Estimated by a model fitted to DFT

surrogate r2SCAN+rVV10 gives Cmcm BaPd(010) on P-3m1 Ti2O(10-10) a work of separation of 2.01 J/m².

surrogate r2SCAN+rVV10 predicts that the Fe(110)–Si2N2O(010) interface (remark: this method failed its lab check) has a work of separation of 2.69 J/m².

surrogate r2SCAN+rVV10 gives the TiN(001)–Sr-terminated SrHfO3(101) interface (remark: this method failed a lab check: a work of adhesion's change between two substrates) a work of separation of 1.05 J/m².

surrogate r2SCAN+rVV10 predicts that a Cu(111)/As(0001) stack has a work of separation of 1.35 J/m².

surrogate r2SCAN+rVV10 predicts that a TiSi2(111) [Fddd]/AgCl(100) stack (remark: this method failed a lab check: work of separation) has a work of separation of 0.9 J/m².

surrogate r2SCAN+rVV10 gives a NbPd3(001)/TmTl(110) stack a work of separation of 3.25 J/m².

surrogate r2SCAN+rVV10 gives a Sn(100)/TaAs(001) stack a work of separation of 3.1 J/m².

surrogate r2SCAN+rVV10 predicts that a Ti2InN(0001)/Bi2GeO5(100) stack (remark: this method failed a lab check: work of separation) has a work of separation of 4.69 J/m².

surrogate r2SCAN+rVV10 gives a LiBr(100)/BaWO4(001) stack a work of separation of 0.74 J/m².

surrogate r2SCAN+rVV10 gives a TbTe(100)/BaZnO2(01-12) stack (remark: this method failed a lab check: work of separation) a work of separation of 1.15 J/m².

surrogate r2SCAN+rVV10 gives Fd-3m YIr2(110) on F-43m BN(110) (remark: this method failed a lab check: work of separation) a work of separation of 2.22 J/m².

surrogate r2SCAN+rVV10 predicts that a Pm(0001)/tetragonal GeO2(110) stack (remark: this method failed a lab check: work of separation) has a work of separation of 2.72 J/m².

surrogate r2SCAN+rVV10 gives an Au(111)/Ta5Si3(211) stack a work of separation of 3.32 J/m².

surrogate r2SCAN+rVV10 predicts that a SrMg2N2(0001)/V2O5(001) stack has a work of separation of 1.33 J/m².

surrogate r2SCAN+rVV10 predicts that a TaO2(110)/HfH2(101) stack has a work of separation of 1.9 J/m².

surrogate r2SCAN+rVV10 predicts that a Pr2O2S(01-11)/Sr2NI(10-11) stack has a work of separation of 0.61 J/m².